Surrogate-model predictions

Within ML-predicted r2SCAN+rVV10, hexagonal Co(10-10) on an ErSb(100) substrate is found to have a work of separation of 2.31 J/m².

Within ML-predicted r2SCAN+rVV10, Fm-3m ZrN(100) on Pmc21 AlInN2(010) [wurtzite (10-10)] (remark: this method failed a lab check: work of separation) is found to have a work of separation of 2.2 J/m².

Within ML-predicted r2SCAN+rVV10, Cu<sub>15</sub>Si<sub>4</sub>(100) on a PbF<sub>4</sub>(001) substrate (remark: this method failed a lab check: work of separation) is found to have a work of separation of 3.35 J/m².

Pt(111) on an AgGaSe<sub>2</sub>(110) substrate was studied in ML-predicted r2SCAN+rVV10 (remark: this method failed a lab check: work of separation), where its work of separation equals 1.72 J/m².

the Rh(001)/Y<sub>2</sub>SiO<sub>5</sub>(001) (X2 oxyorthosilicate type) interface was studied in ML-predicted r2SCAN+rVV10 (remark: this method failed a lab check: a work of adhesion's change between two substrates), where its work of separation equals 1.3 J/m².

C2/m Ga2O3(100) on Pm-3m Mg3NF3(100) was studied in ML-predicted r2SCAN+rVV10, where its work of separation equals 1.9 J/m².

Within ML-predicted r2SCAN+rVV10, the Sc(0001)/TiO<sub>2</sub>(001) (brookite structure) interface (remark: this method failed a lab check: a work of adhesion's change between two substrates) is found to have a work of separation of 2.88 J/m².

Within ML-predicted r2SCAN+rVV10, R3c Ag3AsS3(11-20) on R-3m CuCrO2(1-102) is found to have a work of separation of 1 J/m².